Estimates from a network trained on simulations for known or invented materials (not calculations):

NiP3 on AlP(001) | ML-r²SCAN with HSE06 band edges (remark: this method failed a lab check) | φBn 0.65 eV
Hf3Li3O (Fd-3m), (111) surface plane | ML-r²SCAN+rVV10 | E_surf 1.25 J m⁻²